README: all listed values are machine-learned estimates of what the stated method would give and should not be cited as calculations or measurements. Some random noise has been added.

Going by ML-estimated HSE06, the defect-pair binding energy (all species neutral, positive for attraction) for anatase TiO2 containing the Pt_i defect and C at a site normally held by O as nearest neighbours should be 3.6 eV.
Property: defect-defect binding energy; system: monolayer MoTe2 containing an extra Zn atom on the monolayer and the Bi-on-Te substitution as nearest neighbours (remark: all defects neutral); ML-estimated HSE06 value: 1.46 eV.
Density functional theory with ML-estimated HSE06 puts the neutral complex binding energy for Pd occupying one Si site and an interstitial B atom on neighbouring sites in β-Si3N4 at 9.12 eV.
We report the ML-estimated HSE06 pair stabilization energy (energy saved by combining two neutral defects into a neutral complex) for one O atom in an interstitial position and substitutional Te on the O site in adjacent positions in the α-Al2O3 lattice as 0.83 eV.
Next is In2O3 containing substitutional N on the O site and substitutional Sb on the O site as nearest neighbours, where ML-estimated HSE06 puts the neutral binding energy (referenced to the two isolated neutral defects, positive if pairing is favoured) at 1.23 eV.
We report the ML-estimated HSE06 pair stabilization energy (energy saved by combining two neutral defects into a neutral complex) for interstitial Zr and one Se atom in place of a host O atom in adjacent positions in the In2O3 (Ia-3) lattice as -0.8 eV.
For Si at a site normally held by O adjacent to one Ag atom in place of a host Sn atom in rutile SnO2, the ML-estimated HSE06 neutral complex binding energy is about 3.9 eV.
Q: What is the ML-estimated HSE06 binding energy (drop in energy from two distant neutral defects to one neutral pair) for the Hf_Mo substitutional defect next to an added Pd atom on top of the layer in monolayer MoSe2? A: 2.2 eV.
For the nearest-neighbour configuration of a single Br atom replacing S and N at a site normally held by S in bulk 2H-WS2, the ML-estimated HSE06 pair dissociation energy (energy needed to split the neutral pair into isolated neutral defects) is 1.26 eV.
We report the ML-estimated HSE06 binding energy for a defect pair in zinc-blende GaAs with a single As vacancy next to Ni substituting for Ga (remark: all defects neutral) as 1.0 eV.
The short answer is that the ML-estimated HSE06 pair dissociation energy (energy needed to split the neutral pair into isolated neutral defects) for Fe occupying one In site in the first coordination shell of interstitial F in In2O3 (Ia-3) is 0.9 eV.
In this work, the complex binding energy (sum of the two neutral formation energies minus that of the neutral pair) for an extra N atom between lattice sites adjacent to the Bi_C substitutional defect in 3C-SiC at the ML-estimated HSE06 level is 2.00 eV.
Method: ML-estimated HSE06; property: binding energy (separated minus paired, all defects neutral); structure: a complex of Zr at an interstitial site and an interstitial N atom at nearest-neighbour separation in ZnTe; value: about 3.7 eV.
If ML-estimated HSE06 is used for a single Ag interstitial paired with a single Cu interstitial at nearest-neighbour distance in Cu2O, the resulting binding energy (neutral pair relative to its separate neutral parts, positive if bound) is 1.09 eV.
